Surrogate-model predictions

## CaSO4(010) on top of Ge2As2Te5(0001)
estimated r²SCAN+rVV10 results
interfacial work of separation: 0.2 J/m2

## P63mc BeO(0001)A on P-31m SrSb2O6(11-20)
estimated r²SCAN+rVV10 results
interfacial work of separation: 2.5 J/m2

## HfTe3(001) on top of CaTi2O4(010)
estimated r²SCAN+rVV10 results
interfacial work of separation: 1.4 J/m2

## Pt2Si(101) on top of Y2Si2O7(110)
estimated r²SCAN+rVV10 results
remark: this method failed a lab check: work of separation
interfacial work of separation: 0.9 J/m2

## Ti3B4(001) on top of In(101)
estimated r²SCAN+rVV10 results
interfacial work of separation: 2.6 J/m2

## TiAl3(101) on top of Nb3Ge(111)
estimated r²SCAN+rVV10 results
interfacial work of separation: 3.9 J/m2

## CuAl2(110) on top of Li3P(0001)
estimated r²SCAN+rVV10 results
remark: this method failed a lab check: work of separation
interfacial work of separation: 1 J/m2

## TiAl(101) on top of Li(111)
estimated r²SCAN+rVV10 results
interfacial work of separation: 1.8 J/m2

## CdGeAs2(100) on top of LiO(0001)
estimated r²SCAN+rVV10 results
interfacial work of separation: 0.7 J/m2

## LiI(110) on top of ZnGa2O4(100)
estimated r²SCAN+rVV10 results
interfacial work of separation: 1.1 J/m2

## Pb(001)–Mo-terminated Mo3Si(110) interface
estimated r²SCAN+rVV10 results
remark: this method has passed no lab check, and failed one on pairs that react
interfacial work of separation: 2.6 J/m2

## Ta5Si3(110) on top of Ni(110)
estimated r²SCAN+rVV10 results
interfacial work of separation: 5.2 J/m2

## TaB(001) on top of Sb2Te3(0001)
estimated r²SCAN+rVV10 results
remark: this method failed a lab check: work of separation
interfacial work of separation: 1.5 J/m2

## Pnma ZrPtGe(101) on P6/mmm ThNi2(0001)
estimated r²SCAN+rVV10 results
interfacial work of separation: 3.8 J/m2

## PdCoO2(0001) on top of ScAlO3(100)
estimated r²SCAN+rVV10 results
remark: this method failed a lab check: work of separation
interfacial work of separation: 2.4 J/m2

## Ta4AlC3(0001) on top of LaPt2(110)
estimated r²SCAN+rVV10 results
interfacial work of separation: 3.9 J/m2

## P-3m1 PtTe2(0001) on P63mc CdBr2(0001) [4H polytype]
estimated r²SCAN+rVV10 results
remark: this method failed a lab check: work of separation
interfacial work of separation: 0.3 J/m2

## CoAl(110)–Ni2B(101) interface
estimated r²SCAN+rVV10 results
remark: this method has passed no lab check, and failed one on pairs that react
interfacial work of separation: 4.2 J/m2

## Rh(001)–corundum-structured Al2O3(01−12) interface
estimated r²SCAN+rVV10 results
remark: this method failed a lab check: a work of adhesion's change between two substrates
interfacial work of separation: 1.8 J/m2

## Pm-3m ScAl3(110) on P-421m BaS3(001)
estimated r²SCAN+rVV10 results
remark: this method failed a lab check: work of separation
interfacial work of separation: 2.4 J/m2

## P6422 TaSi2(0001) on Pm-3m MgAg(110)
estimated r²SCAN+rVV10 results
interfacial work of separation: 2.4 J/m2

## NbIr(101) on top of RbAlF4(111)
estimated r²SCAN+rVV10 results
remark: this method failed a lab check: work of separation
interfacial work of separation: 0.7 J/m2

## P4/mmm FePt(001) on Fd-3m YPt2(111)
estimated r²SCAN+rVV10 results
interfacial work of separation: 3.7 J/m2

## Ni(110) on top of RbSmSe2(10-14)
estimated r²SCAN+rVV10 results
remark: this method failed a lab check: work of separation
interfacial work of separation: 1.6 J/m2

## Ti3Ge(110) on top of MgS(100)
estimated r²SCAN+rVV10 results
remark: this method failed a lab check: work of separation
interfacial work of separation: 1.1 J/m2

## Fm-3m PtIn2(110) on Fd-3m MgSc2S4(110)
estimated r²SCAN+rVV10 results
remark: this method failed a lab check: work of separation
interfacial work of separation: 0.8 J/m2

## PaIr3(110) on top of TaNi3(010)
estimated r²SCAN+rVV10 results
interfacial work of separation: 5 J/m2

## NbGe2(0001) on top of SrCuAs(10-10)
estimated r²SCAN+rVV10 results
remark: this method failed a lab check: work of separation
interfacial work of separation: 1.7 J/m2

## NdMg2(100) on top of BaAg5(10-10)
estimated r²SCAN+rVV10 results
interfacial work of separation: 1.9 J/m2

## PtSn(10-11) on top of PbTe(111)
estimated r²SCAN+rVV10 results
remark: this method failed a lab check: work of separation
interfacial work of separation: 1.1 J/m2

## BaMoO3(111) on top of Ta5N6(0001)
estimated r²SCAN+rVV10 results
interfacial work of separation: 2.8 J/m2

## P42/nmc HfO2(100) on Fm-3m SnTe(110)
estimated r²SCAN+rVV10 results
interfacial work of separation: 0.8 J/m2